Surrogate-model predictions

Compound	Space group	Case	Method	Remark	Result
beta-SiC	-	pair made of Al incorporated on the Si sublattice and a vanadium interstitial defect	estimated HSE06	shallow levels aren't counted	donor ionization energy (+/0) 0.38 eV
α-Al2O3	-	nearest-neighbor pair of a Sn atom occupying an Al site and a P atom occupying an Al site	estimated HSE06	-	fixed-charge binding energy for P_Al(-2) + Sn_Al(-1) → P_Al–Sn_Al(-3) 0.94 eV
bcc Ta	-	vacancy-mediated O_Ta (V_Ta partner)	surrogate r2SCAN	-	migration barrier 1.04 eV
monoclinic Ga2O3	-	Ag_Ga substitutional defect next to As substituting for O	ML-HSE06	-	binding energy, neutral complex from neutral partners 3.02 eV
diamond cubic Si	-	nearest-neighbour pair of Ni at an interstitial site and an extra H atom between lattice sites	ML-HSE06	shallow levels aren't counted	+1/-1 level relative to the VBM 0.63 eV
zinc-blende GaAs	-	first-neighbour pair formed by Zr on the Ga sublattice and In occupying one Ga site	surrogate HSE06	-	binding energy with pair and constituents neutral 0 eV
diamond (carbon)	-	iron at an interstitial site adjacent to vanadium at an interstitial site	ML-hybrid DFT (HSE06)	shallow levels aren't counted	(3+/2+) charge transition level above the VBM 0.75 eV
rutile SnO2	P42/mnm	complex of a Ga_Sn substitution and Zr at a Sn site	estimated HSE06	shallow levels aren't counted	transition level above valence band (+1/0) 0.37 eV
polar orthorhombic HfO2	-	one B atom in place of a host Hf atom with the V_Hf defect as its nearest neighbour	estimated HSE06	shallow levels aren't counted	transition level for -1/-2 relative to the VBM 1.9 eV
diamond-cubic Ge	-	nearest-neighbour pair of the Ge vacancy and a single Cu interstitial	ML-predicted HSE06	-	fixed-charge binding energy (q = 0) 1.17 eV
GeO2	P42/mnm	interstitial Fe atom [+3], rutile	estimated r2SCAN	-	energy barrier for diffusion (excluding formation) 0.84 eV
α-quartz SiO2	-	Fe_i-Na_i pair	ML-estimated HSE06	-	complex binding energy, Fe_i(+2) + Na_i(+1) → Fe_i–Na_i(+3) -1.72 eV
GaSb	-	+1 state of interstitially diffusing Bi, zinc-blende	ML-predicted HSE06	-	hopping barrier for long-range diffusion 1.11 eV
In2O3	Ia-3	molybdenum migration by the interstitial mechanism, bixbyite, charge +4	ML-estimated r2SCAN	-	migration enthalpy 1.8 eV
bixbyite Y2O3	-	N_i interstitial beside a Cl interstitial	ML-predicted HSE06	shallow levels aren't counted	-3/-4 level below the conduction band minimum 1.05 eV
wurtzite ZnO	-	Sn-on-Zn substitution next to the Ni_i defect	ML-HSE06	-	binding energy (positive if they attract) (Sn_Zn(+1) + Ni_i(0) + e⁻ → Sn_Zn–Ni_i(0)) 0.54 eV
bulk 2H-WSe2	-	interstitially diffusing Cr [0]	ML-r2SCAN	-	energy barrier for diffusion (excluding formation) 1.08 eV
2H-MoS2	P63/mmc	Ag on Mo's site next to As on Mo's site	ML-predicted HSE06	-	pair binding energy at total charge -3 -0.26 eV
hafnon (HfSiO4)	-	Cl in place of one O atom paired with Ti substituting for Si	ML-predicted HSE06	-	charge-conserving binding energy for Cl_O(+1) + Ti_Si(+2) → Cl_O–Ti_Si(+3) 0.57 eV
Si2N2O	Cmc21	nearest-neighbor pair of substitutional tungsten on the silicon sublattice and a tellurium atom occupying an oxygen site	ML-estimated HSE06	-	equilibrium binding energy at the valence band's top -0.67 eV
m-ZrO2	-	nearest-neighbor pair of interstitial F and Ba on the Zr site	estimated HSE06	shallow levels aren't counted	thermodynamic -1/-3 level above the valence band 2.28 eV
InGaZnO4	P2/m	rhenium atom occupying an indium site next to scandium at a gallium site, an ordered alloy	estimated HSE06	-	binding energy (positive if they attract) (Re_In(+1) + Sc_Ga(0) → Re_In–Sc_Ga(+1)) 0.12 eV
ZnSe	F-43m	W_Zn-V_Zn pair in charge state -3, zinc-blende	ML-HSE06	-	long-range migration barrier 1.66 eV
zinc-blende ZnS	-	Zr_Zn-N_i pair	surrogate HSE06	-	E_B (neutral) 2.12 eV
wurtzite GaN	-	Ta at a site normally held by Ga paired with the Zn-on-Ga substitution at nearest-neighbour distance	ML-HSE06	shallow levels aren't counted	position of the +1/0 level above the VBM 2.96 eV
rhombohedral LaAlO3	R-3c	Si on Al's site next to Y on Al's site	ML-estimated HSE06	shallow levels aren't counted	+2/+1 level relative to the VBM 0.19 eV
ZrSiO4	-	In in interstitial configuration carrying total charge +3, zircon-type	ML-predicted r2SCAN	-	activation energy for migration 0.37 eV
zinc-blende AlAs	-	one N atom in an interstitial position and one Nb atom in place of a host Al atom on neighbouring sites	ML-estimated HSE06	shallow levels aren't counted	transition level above valence band (0/-1) 1.59 eV
Si3N4	-	+3 state of Sb in interstitial configuration, β-phase	surrogate r2SCAN	-	migration energy 0.3 eV
h-BN	P63/mmc	complex of one Cu atom in an interstitial position and substitutional C on the B site at nearest-neighbour separation	ML-estimated HSE06	shallow levels aren't counted	0/-1 transition level relative to the CBM (downward) 0.47 eV
α-SnO	P4/nmm	nearest-neighbour configuration of the Al_Sn substitutional defect and one K atom in place of a host Sn atom	ML-predicted HSE06	-	complex binding energy with E_F at the conduction band's bottom -0.01 eV
cubic Sc2O3	-	Li_i defect adjacent to one Ni atom in an interstitial position	ML-predicted HSE06	shallow levels aren't counted	thermodynamic +4/+3 level above the valence band 0.43 eV